Estimates for ideal, clean interfaces

Compound; Method; Work of separation [J/m²]
PdHg(101) on MoP(10-10); ML-r2SCAN+rVV10; 2.1
Nb2C(100) on ZrIr3(100); ML-r2SCAN+rVV10; 4.6